Estimated by a model fitted to DFT

diamond cubic Si [Fd-3m], Sb in place of one Si atom beside F in place of one Si atom; surrogate HSE06 (remark: shallow levels aren't counted); +1/0 thermodynamic level (from VBM): 0.5 eV
α-Al2O3 [R-3c], Ge substituting for Al in the first coordination shell of substitutional Cl on the O site; ML-predicted HSE06; binding energy (positive if they attract) (Cl_O(+1) + Ge_Al(-2) → Cl_O–Ge_Al(-1)): 1.74 eV
monoclinic ZrO2, Se_O-C_i complex; ML-predicted HSE06 (remark: shallow levels aren't counted); ε(+4/+1) − E_V: 2.84 eV
TaN [P-6m2], vacancy-assisted Te on N sites (with V_N), WC-type; surrogate r2SCAN; migration barrier: 5.53 eV
Hf0.5Zr0.5O2 in hafnia's polar orthorhombic form, with Hf and Zr in alternate (001) planes, substitutional Ta on the Hf sublattice beside a Be atom occupying a Zr site; ML-HSE06; binding energy of the complex formed via Be_Zr(+2) + Ta_Hf(+1) → Be_Zr–Ta_Hf(+3): 0.16 eV
ZrSiO4 [I41/amd], Te hopping via vacancies, zircon-type, on O's site, paired with a vacancy of O, charge +2; surrogate r2SCAN; migration barrier: 3.18 eV
zinc-blende InP, beryllium in place of one indium atom paired with substitutional titanium on the indium sublattice; estimated HSE06 (remark: shallow levels aren't counted); 0/-1 thermodynamic level (from VBM): 1.28 eV
monoclinic HfO2, one Be atom in place of a host Hf atom and O at a site normally held by Hf side by side; ML-estimated HSE06; reaction energy gain for Be_Hf(0) + O_Hf(+1) → Be_Hf–O_Hf(+1): 1.47 eV
molybdenite (MoS2) [P63/mmc], H interstitial beside a Sn_Mo substitution; estimated HSE06; binding energy (positive if they attract) (Sn_Mo(-1) + H_i(+1) → Sn_Mo–H_i(0)): 0.78 eV
4H-SiC [P63mc], Be in place of one Si atom next to Sn in place of one Si atom; surrogate HSE06; binding energy (positive if they attract) (Be_Si(-1) + Sn_Si(0) → Be_Si–Sn_Si(-1)): 0.13 eV
rutile TiO2, F_O-In_Ti complex; ML-HSE06; defect-pair binding energy for F_O(+1) + In_Ti(-1) → F_O–In_Ti(0): 0.1 eV
wurtzite GaN [P63mc], Sn on Ga's site next to interstitial C; ML-HSE06; fixed-charge binding energy (q = +3): -1.15 eV
wurtzite ZnO, nearest-neighbour pair of the Al-on-Zn substitution and an interstitial Zn atom; ML-HSE06 (remark: shallow levels aren't counted); +3/+1 ionization level above the VBM: 2.34 eV
diamond-cubic Ge [Fd-3m], nearest-neighbor pair of interstitial carbon and the germanium vacancy; ML-predicted HSE06; binding energy evaluated at the conduction band's bottom: 2.09 eV
wurtzite AlN [P63mc], O on N's site next to interstitial C; ML-predicted HSE06; complex binding energy, O_N(+1) + C_i(0) → O_N–C_i(+1): 0.57 eV
monoclinic Ga2O3, Mg occupying one Ga site and an extra Ni atom between lattice sites side by side; surrogate HSE06 (remark: shallow levels aren't counted); transition level below conduction band (+2/+1): 4.06 eV
cubic GaAs, vacancy on the As sublattice and Hf occupying one Ga site on neighbouring sites; estimated HSE06 (remark: shallow levels aren't counted); 0/-1 charge-state transition energy above the VBM: 1.09 eV
CaF2 [Fm-3m], substitutional Ge on the Ca sublattice next to a missing F atom; estimated HSE06; pair binding energy at total charge -1: 2.15 eV
orthorhombic YF3, -1 state of interstitial B atoms; ML-r2SCAN; activation energy for migration: 1.18 eV
zinc-blende GaSb, Be atom at an interstitial site carrying total charge +2; ML-r2SCAN; rate-limiting migration barrier: 0.51 eV
C [Fd-3m], interstitial Li atom immediately neighbouring one Cr atom in an interstitial position; ML-predicted HSE06; energy lowering upon pairing, Cr_i(+1) + Li_i(+1) → Cr_i–Li_i(+2): 0.08 eV
bulk hexagonal BN, Mn on B's site next to a vacancy of B; estimated HSE06; binding energy when E_F lies at mid-gap: 2.54 eV
SiO2, Al interstitial, q = -1, α-quartz; ML-estimated r2SCAN; activation energy for migration: 1.24 eV
orthorhombic Si2N2O, boron on the silicon site next to phosphorus in place of one nitrogen atom; ML-estimated HSE06; binding energy for B_Si(+1) + P_N(+1) → B_Si–P_N(+2): 3.03 eV